Estimated by a model fitted to DFT

We ran ML-r²SCAN+rVV10 on TaSb2(001) (C2/m)/RbErS2(0001) (R-3m) (remark: this method failed a lab check: work of separation) and found that its work of separation (WoS) is 0.37 J/m².
We ran ML-r²SCAN+rVV10 on R-3m KNdS2(10-11) on P63/mmc GaSe(0001) and found that its work of separation (WoS) is 0.18 J/m².